Approximate values from a learned model for real and hypothetical materials:

Calculations on Fe6NbZn3Ga6Al12 (space group R-3) with ML-r²SCAN yield a heat of formation of -0.15 eV per atom.

With ML-r2SCAN+rVV10 with HSE06 band edges, we obtain for a film of 3C-Ag(111) on cubic NaBr(100) (remark: this method failed a lab check) a Schottky barrier height for electrons of 2.09 eV.

With ML-r²SCAN, we obtain for Sr2BiGa11O20 (space group Cm, No. 8) an average electron effective mass of 0.65 m0.

With ML-r2SCAN and r2SCAN+rVV10, we obtain for P-Cu2MoS4 a static dielectric constant κ of 6.6.

Calculations on the (001) facet of Ir2RhSi7 (space group I4/mmm, No. 139) with ML-r²SCAN yield a work function of 4.71 eV.

Calculations on the Sc3RuC4/CdSe(000-1) metal-semiconductor junction with ML-r²SCAN yield an energy per unit interface area of -1.25 J/m2.

With ML-r²SCAN, we obtain for Ti12GaSn3 (space group Pmmm, No. 47) a modulus of rigidity of 55 GPa.

Calculations on a pair of Sn_Mg and Mg_Sn antisite defects in SrMg2Sn2 (space group P4/nmm, No. 129) (charge: 0) with ML-r2SCAN+rVV10 yield a defect formation energy E_form of a closely spaced antisite pair of 1.39 eV.

Calculations on Fm-3m PbS(110) on P63/mmc MoTe2(0001) with ML-r2SCAN+rVV10 with HSE06 band edges yield a VBO (PbS relative to MoTe2) of 0.53 eV.

With an ML model of a learned potential, we obtain for melt-quenched amorphous As0.28Te0.72 a mass density ρm of 5.59 g/cm^3.

Calculations on the (112) facet of Cs2Hf2O7 (space group I4_1md, No. 109) with ML-r²SCAN yield a surface energy σ of 0.50 J/m2.

Calculations on the Pt(001)/Si-ended W5Si3-structured Mo5Si3(110) interface with ML-r2SCAN+rVV10 (remark: this method failed a lab check) yield a W_sep of 4.55 J/m2.

Calculations on hexagonal BaNiO3(10-10) deposited on monoclinic La2SiO5(10-1) with ML-r2SCAN+rVV10 with HSE06 band edges yield a VBO (BaNiO3 relative to La2SiO5) of -0.08 eV.

With ML-HSE06 + SOC, we obtain for the In0.125Ga0.875As/Si0.75Ge0.25 interface, strained to Ge (001) (remark: this method failed a lab check) a VBO (In0.125Ga0.875As relative to Si0.75Ge0.25) of -0.03 eV.

With ML-PBE0, we obtain for europium substituting for lanthanum in La2O3 (space group P-3m1, No. 164) (remark: further charges may be stable) a (0/-1) acceptor level above the valence band of 3.54 eV.

With ML-r2SCAN with HSE06's shift, we obtain for amorphous Sb69Si6Te18Se7 (remark: a learned potential made the glass; this method failed a lab check) an estimated Tauc gap of 0.29 eV.

With an ML model of the study of a defect (r2SCAN, against HSE06's band edges), we obtain for aluminum substituting for zinc in Zn3TeS2 (space group Cc, No. 9) (remark: further charges may be stable) a defect formation energy E_f (EF at midgap, most favorable chemical potentials) of 0.05 eV.

Calculations on melt-quenched amorphous Al0.78B0.17Zr0.05O1.52 with ML-r2SCAN+rVV10 (remark: a learned potential made the glass) yield a formation energy per atom (E_form) of -3.13 eV per atom.

Calculations on a-W0.65Mo0.11B0.24 with ML-r²SCAN (remark: a learned potential made the glass) yield a formation energy per atom (E_form) of 0.16 eV per atom.

Calculations on Pt3Zr2 (space group Ibam, No. 72) with ML-r2SCAN+rVV10 yield a modulus of rigidity of 53 GPa.

Calculations on the (10-11) facet of Li3GdP2 (space group P6_3/mmc, No. 194) with ML-r²SCAN yield an ionization energy of 3.28 eV.

Calculations on chromium substituting for manganese in La3MnFeS7 (space group P6_3, No. 173) with an ML model of the study of a defect (r2SCAN, against HSE06's band edges) (remark: further charges may be stable) yield a defect formation energy E_f (EF at midgap, most favorable chemical potentials) of 0.14 eV.

Calculations on C14H16N2O2 (space group P2_1, No. 4) with ML-HSE06 yield an estimated band gap of 4.23 eV.

With ML-r2SCAN+rVV10, we obtain for the (11-20) facet of NiTa2 (space group P-3m1, No. 164) a work function of 4.63 eV.

Calculations on a film of B2 NdHg(100) on tetragonal SnF4(001) with ML-r2SCAN+rVV10 (remark: this method failed a lab check) yield a W_sep of 4.37 J/m2.

With ML-r2SCAN+rVV10, we obtain for Y6Zr12BiSb15Ir2 (space group C2/m, No. 12) an estimated band gap of 0.00 eV.

Calculations on the In0.5625Ga0.4375P/In0.8125Ga0.1875P interface, strained to InP (110) with ML-HSE06 + SOC (remark: this method failed a lab check) yield a CBO (In0.8125Ga0.1875P relative to In0.5625Ga0.4375P) of 0.00 eV.

With ML-HSE06 + SOC, we obtain for the Hg0.125Zn0.5Mg0.375S0.375Se0.625/MgS0.4375Se0.5625 interface, strained to GaSb (001) (remark: this method failed a lab check) a VBO (Hg0.125Zn0.5Mg0.375S0.375Se0.625 relative to MgS0.4375Se0.5625) of 0.70 eV.

Calculations on Sr3Al2O6 (space group I4/mmm, No. 139) with ML-HSE06 yield an estimated band gap of 3.71 eV.

With ML-r2SCAN+rVV10, we obtain for melt-quenched amorphous boron-carbon-nitrogen-hydrogen (37 at.% B, 21 at.% C, 15 at.% N and 27 at.% H, 2.634 g/cm3) (remark: a learned potential made the glass) a formation energy per atom (E_form) of -0.03 eV per atom.

With ML-r²SCAN, we obtain for the (130) facet of Ca2LaIr (space group Cmcm, No. 63) a surface energy σ of 0.59 J/m2.

Calculations on Pt3Cu2In (space group Cmmm, No. 65) with ML-r²SCAN yield a bulk modulus B of 198 GPa.